Rough figures, taken from calculations and perturbed at random

formula, system, method, remark, "-2/-3 level, VBM-referenced [eV]"
monoclinic HfO2, 1NN complex of the V_O defect with Y at a site normally held by Hf, approximate HSE06, at or just beyond a band edge in HSE06, 5.54